ML-r²SCAN+rVV10 with HSE06 band edges gives a sulfur self-interstitial in AuAlS<sub>2</sub> (I-42d) (Δμ at the growth limit of lowest defect ΔH<sub>f</sub>) (remark: further charges may be stable) a formation energy with Fermi level in mid gap of 1.71 eV.

ML-r²SCAN with HSE06 band edges predicts that a tungsten substitutional on tantalum in LaTa<sub>3</sub>O<sub>9</sub> (C2/m) (Δμ at the growth limit of lowest defect ΔH<sub>f</sub>) (remark: further charges may be stable) has a formation energy with Fermi level in mid gap of -0.76 eV.